Estimated by a model fitted to DFT

When Nb on Ga's site next to O on N's site in wurtzite GaN (P63mc) is calculated with ML-estimated HSE (remark: shallow levels aren't counted), the ε(+1/+2) − E_v is 1.94 eV. We ran ML-predicted HSE on Mo on Hf's site next to a vacancy of Hf in monoclinic HfO2 (P21/c) (remark: shallow levels aren't counted) and found that its ε(-3/-2) − E_v is 3.7 eV.